formula & symmetry & system & method & remark & result \\
\hline
AlIn$_4$Li$_2$As$_3$S$_4$ & C2 & - & ML-r2SCAN+rVV10 & - & incompressibility 47 GPa \\
NiCo$_6$Fe & P$\bar{6}$m2 & (21$\bar{3}$0) face & ML-r²SCAN & - & WF 4.4 eV \\
Rb$_2$KH$_3$S$_3$O$_{12}$ & C2/m & - & ML-r²SCAN & - & ε$_{inf}$ 2.2 \\
amorphous Al$_{0.6}$Sr$_{0.4}$O$_{1.3}$ & - & - & ML-r2SCAN+rVV10 & a learned potential made the glass & Young's modulus 82 GPa \\
TlYC$_2$O$_6$ & C2/c & - & ML-r²SCAN & without LO-TO splitting & highest Γ-point phonon frequency 1514 cm^-1 \\
Hf$_2$CS & P3m1 & - & ML-r²SCAN & - & incompressibility 186 GPa \\
cubic elpasolite HoNaRb$_2$F$_6$ & - & missing fluorine atom & ML-DD-RSH-CAM & further charges may be stable; 4f levels left out & acceptor level (-/0) above E$_v$ 9.3 eV \\
Ta on top of AlP(110) & - & - & ML-r²SCAN & - & interfacial energy 0.5 J m⁻² \\
ScBiTe$_3$ & R3c & $\mathrm{v_{Te}}$ migration, ion charge: -2, path: the easiest & ML-r2SCAN on a learned potential's paths & - & migration barrier 0.9 eV \\
Ga$_2$Mn & P4/mmm & - & ML-GGA-PBEsol & - & bulk resistivity at room temperature 27 uOhm cm \\
amorphous Se$_{0.75}$Ge$_{0.14}$As$_{0.11}$ & - & - & ML-r2SCAN+D3 & a learned potential made the glass & formation energy per atom (ΔE$_f$) -0.1 eV per atom \\
Ba2La9AgAs6P3 & Fmmm & neutral Ba vacancy, Ba-rich & ML-r2SCAN+rVV10 & - & energy of formation 3.2 eV \\